Surrogate-model predictions

wurtzite GaN, complex of a S_N substitution and interstitial Li | surrogate HSE06 | Fermi-level-dependent binding energy at the valence band's top -0.42 eV
zinc-blende GaAs (F-43m), nearest-neighbor pair of Re replacing a Ga atom and substitutional C on the As sublattice | ML-HSE06 | pair binding energy (C_As(-1) + Re_Ga(0) → C_As–Re_Ga(-1)) -0.01 eV
monoclinic ZrO2, Nb on Zr's site next to P on O's site | ML-HSE06 | reaction energy gain for Nb_Zr(+1) + P_O(-1) → Nb_Zr–P_O(0) 0.77 eV
2H-MoS2 (P63/mmc), Re on Mo's site next to interstitial Cl | ML-HSE06 | charge-neutral pair binding energy 0.66 eV
diamond, beryllium substituting for carbon next to an oxygen interstitial | ML-HSE06 | binding energy of the -1 complex 2.35 eV
monoclinic HfO2, As_Hf-Ca_Hf complex | estimated HSE06 | binding energy (positive if they attract) (Fermi level at the conduction band's bottom) -0.94 eV
α-Al2O3, Fe_Al-Ge_Al complex | ML-estimated HSE06 | binding energy (positive if they attract) (Fe_Al(0) + Ge_Al(+1) → Fe_Al–Ge_Al(+1)) 0.04 eV
diamond-cubic Ge, one Ni atom in place of a host Ge atom in the first coordination shell of Ga at a site normally held by Ge | surrogate HSE06 | binding energy with pair and constituents neutral 0.24 eV
β-Si3N4, carbon in place of one silicon atom paired with substitutional magnesium on the silicon sublattice | ML-HSE06 | complex binding energy, C_Si(0) + Mg_Si(0) → C_Si–Mg_Si(0) 1.6 eV
wurtzite AlN, V_Al-N_i complex | ML-predicted HSE06 | binding energy, neutral complex from neutral partners 4.38 eV
α-quartz SiO2, complex of an extra, interstitial Fe atom and interstitial Na | ML-estimated HSE06 | binding energy of the +1 complex 0.21 eV
zinc-blende InP, Y on In's site next to interstitial F | ML-estimated HSE06 | binding energy (positive if they attract) (Y_In(0) + F_i(+1) → Y_In–F_i(+1)) 0.37 eV